Estimates from a network trained on simulations (not first-principles results).

When Ho3Pd4Ge4 (Immm) is calculated with ML-r²SCAN, the reflectance at 633 nm is 46.8 %.
When NiAuTe4 (C2/m) is calculated with ML-r2SCAN+rVV10, the reflectance at 633 nm is 74.6 %.
We ran ML-r²SCAN on Sr4MgSb3O12 (Im-3m) and found that its reflectance at 633 nm is 7.3 %.
When La2Rh2Sn3 (C2/m) is calculated with ML-r²SCAN, the reflectance at 633 nm is 51.3 %.
We ran ML-r2SCAN+rVV10 on BiInSb2 (P2/m) and found that its reflectance at 633 nm is 71.1 %.
When Zr4PtC2 (Cmcm) is calculated with ML-r²SCAN, the reflectance at 633 nm is 47.9 %.
We ran ML-r²SCAN on Al3Zr4 (P63/m) and found that its reflectance at 633 nm is 55.3 %.
When Pt2ZrPd (R-3m) is calculated with ML-r²SCAN, the reflectance at 633 nm is 55.1 %.